# A fitted model's guesses (not simulated directly)

Ti<sub>6</sub>Ni<sub>5</sub>Zn in C2/m / ML-DFT (r2SCAN) / plasma frequency 2.5 eV
NiSn<sub>5</sub>Sb<sub>2</sub> in Fm-3m / ML-DFT (r2SCAN) / plasma frequency 5.2 eV
La<sub>3</sub>Sb<sub>2</sub>As in I4/mmm / ML-r2SCAN+rVV10 / plasma frequency 0.8 eV
SbNb<sub>2</sub>O<sub>6</sub> in C2/m / ML-r2SCAN+rVV10, from the Fermi surface / mean plasma frequency 1.8 eV
Rh6CuTe2 in P-62m / ML-r2SCAN+rVV10 / plasma frequency 2.9 eV
Sr<sub>2</sub>GaNiBi<sub>3</sub>Au in P2<sub>1</sub>/m / ML-DFT (r2SCAN) / plasma energy in r2SCAN 3.3 eV
Ba<sub>3</sub>AuGe<sub>3</sub> in C2/m / ML-DFT (r2SCAN) / plasma frequency 1.8 eV
GaSb<sub>5</sub> in P3m1 / ML-r2SCAN+rVV10 / plasma frequency 3.2 eV
LaY<sub>2</sub>In<sub>9</sub> in R-3m / ML-DFT (r2SCAN) / plasma frequency 4.4 eV
Er3Mg2Ga9Ag3 in Immm / ML-DFT (r2SCAN) / plasma energy in r2SCAN 3.5 eV
La4Pt2SbGa in P-6m2 / ML-DFT (r2SCAN) / plasma frequency 2.3 eV
Ca2CoReO6 in R-3 / ML-r2SCAN+U / plasma frequency 0.9 eV